According to ML-r2SCAN, monoclinic Rh₄Ir₃Cu (C2/m) has a plasma frequency of 4.96 eV.
According to ML-r2SCAN, the (01-18) surface of CaLa2YGa2Au2 (R-3m) has a work function of 3.11 eV.
At the ML-r2SCAN level, triclinic Mg₂Ga₅Al₂ (P1̄) shows a plasma frequency of 7.06 eV.
According to ML-r2SCAN, In as a dilute alloying solute in bcc W has a heat of solution from its element of 1.98 eV.
At the ML-r2SCAN level, cubic Ir₁₃Al₁₂Ge₁₆ (Pm3̄m) shows a formation energy of -0.50 eV/atom.
At the ML-r²SCAN+rVV10 level, a film of Li(110) on CaCO₃(101̄4) (calcite structure) (remark: this method failed a lab check) shows a work of separation of 0.64 J/m².
At the ML-r2SCAN level, the (021̄) surface plane of triclinic Cu₉Pu₂O₈(CO₃) (P1) shows a surface energy of 0.70 J/m2.
At the ML-r2SCAN level, amorphous Ta45Ti40Ba8La7 oxide (remark: a learned potential made the glass) shows a static dielectric constant of 22.5.
At the ML-r2SCAN level, Si2RhPd (P4/mmm) shows a plasma frequency of 5.74 eV.
At the ML-RPBE level, the (211) surface of TbPd6AcS8 (Pm-3) shows an adsorption energy of O by RPBE of 0.77 eV.
According to ML-r²SCAN+rVV10, triclinic C₁₂H₁₀N₂O₄S (P1̄) has a mean electron effective mass of 7.4 m_e.
At the ML-r²SCAN+rVV10 with HSE06 band edges level, monolayer WSSe (Se side down) on Zn(10-10) (remark: this method failed a lab check) shows an electron barrier of 1.03 eV.
At the ML-r²SCAN+rVV10 level, rhombohedral SCl₂ (R3m) shows a mean lattice thermal conductivity with one isotope of each element at 300 K by the Boltzmann equation in r2SCAN of 1.21 W/(m K).
According to ML-r²SCAN+rVV10, monoclinic Hf₆Ga₂Te₃S₁₃ (Pc) has a bulk modulus of 35.2 GPa.
According to ML-r2SCAN, monoclinic K₄LiS₁₄ (C2/c) has a formation energy of -0.66 eV/atom.
According to ML-r2SCAN, an AlPb gate electrode on SiO₂ (remark: a learned potential made the glass; this method failed a lab check) has an effective work function of 3.98 eV.